Task: estimate the ML-r2SCAN+rVV10 result for Sr6Bi2AsP in P2_1/c, No. 14.
Answer: hole mass 1.51 m_e

Q: What does ML-r2SCAN on a learned potential's paths give for migration of the O vacancy in SrCu6O4 in Pban, No. 50 (ion charge: -2, path: the easiest)?
A: The migration barrier is 0.62 eV.

Q: What does ML-r2SCAN with HSE06 band edges give for V on Zr's site in BaZrO3 in R-3c (in the growth that favours it most) (remark: further charges may be stable)?
A: The formation energy with Fermi level in mid gap is 0.72 eV.

Q: What does ML-r²SCAN give for the (O_Cu + Cu_O) defect complex in copper peroxide in Pbca, No. 61 (charge: 0)?
A: The energy to exchange two nearby atoms is 3.46 eV.

Q: What does ML-r²SCAN give for Y2Cu3Mg8Ta6 in R-3m, No. 166?
A: The resistivity at 300 K is 55 μΩ cm.

Q: What does ML-r²SCAN give for largely disordered HfNi on a-ZrO2 (remark: a learned potential made the glass; this method failed a lab check)?
A: The effective work function is 3.63 eV.

Task: estimate the ML-r²SCAN result for Ru3Ir in R-3m.
Answer: predicted band gap 0.00 eV

Task: estimate the ML-r2SCAN+rVV10 with HSE06 band edges result for 1L-SnO supported on HfTe2 (remark: this method failed a lab check).
Answer: electron barrier 2.63 eV

Task: estimate the ML-HSE06 result for Rb3La6Cu3Te5S13 in P-1, No. 2.
Answer: predicted band gap 1.17 eV

Q: What does ML-r2SCAN with HSE06 band edges give for CaSi2/c-BN(110) (remark: this method failed a lab check)?
A: The electron barrier is 2.02 eV.

Q: What does ML-r2SCAN, averaged at 300 K, over all directions give for H11C5N2O5 in C2, No. 5?
A: The mean hole mass is 10.0 mₑ.

Q: What does ML-r²SCAN give for a Ti5Fe4Ag(102) slab in P4/mmm, No. 123?
A: The work function is 4.09 eV.

Q: What does an ML model of a dielectric-dependent hybrid + SOC give for β-Al0.75Ga1.25O3/β-In0.25Ga1.75O3 on β-In0.25Ga1.75O3(001) (remark: this method failed a lab check)?
A: The electron barrier from the first layer into the second is -0.72 eV.

Q: What does ML-HSE06 give for Sb on Nb's site in Zn16Nb7SbN24 in Pm (remark: further charges may be stable)?
A: The transition level above valence band (+1/0) is 0.37 eV.

Q: What does ML-r²SCAN give for NaHF2 in R-3m?
A: The static dielectric constant is 5.14.

Task: estimate the ML-r²SCAN result for H in Ru at 500 K.
Answer: free energy of segregation to grain boundaries -0.51 eV

Q: What does ML-HSE06 give for TiTaN3 in Pnma?
A: The predicted band gap is 0.20 eV.

Task: estimate the ML model of a dielectric-dependent hybrid + SOC result for the junction between β-(AlxGa1−x)2O3 (x = 0.125) and β-Ga2O3, coherently strained to (−201)-oriented β-AlIn0.25Ga0.75O3 (remark: this method failed a lab check).
Answer: electron barrier from the first layer into the second -0.16 eV

Q: What does ML-r2SCAN+U give for Sr3ZnCoO6 in P-1, No. 2?
A: The electron effective mass is 15.8 m_e.

Q: What does ML-r2SCAN+rVV10 give for monolayer Sb2Te3 on TiN(110)?
A: The unrelaxed work of separation is 1.62 J/m².

Task: estimate the ML-r2SCAN+rVV10 result for Ca3Y3InAl6Sn3O24 in R-3c.
Answer: bulk modulus 166 GPa

Task: estimate the ML-r²SCAN result for CeGa7O12 in C2/c, No. 15.
Answer: static dielectric constant 13.0

Task: estimate the ML-r²SCAN result for a neutral Y vacancy defect (Vac(Y)) in Y3SbS2 in P-3m1, No. 164 (under yttrium-rich conditions).
Answer: formation energy 1.28 eV

Q: What does ML-r2SCAN with HSE06 band edges give for Sc on U's site in Pb2ScUS6 in P21/c (in the growth that favours it most) (remark: further charges may be stable)?
A: The formation energy with Fermi level in mid gap is 0.38 eV.

Q: What does ML-r²SCAN give for Sc3PdGa3Si2 in P-62m, No. 189?
A: The formation energy is -0.76 eV/atom.

Task: estimate the ML-r²SCAN result for AuRu2Ag3 in P6/mmm, No. 191.
Answer: shear modulus 48.6 GPa

Q: What does ML-r²SCAN give for Zr6Fe2Si in Immm, No. 71?
A: The plasma frequency is 1.80 eV.

Task: estimate the ML-r²SCAN result for ScAl2 in I4/mcm, No. 140.
Answer: mean linear thermal expansion at 300 K 12.0 ppm/K

Q: What does ML-r²SCAN give for Lu4Cd2In4IrPt in F-43m, No. 216?
A: The formation energy is -0.67 eV/atom.

Q: What does ML-r2SCAN+rVV10 give for Sr2SnS4 in P2_1/c, No. 14?
A: The bulk modulus is 39.8 GPa.

Q: What does ML-r²SCAN give for an isolated Sr impurity in ruthenium in Pm-3n, No. 223?
A: The heat of solution from its element is 4.66 eV.

Q: What does ML-r²SCAN give for a neutral O vacancy defect (Vac(O)) in CaNa2O4 in I4_1/a, No. 88 (under oxygen-rich conditions)?
A: The formation energy is 0.51 eV.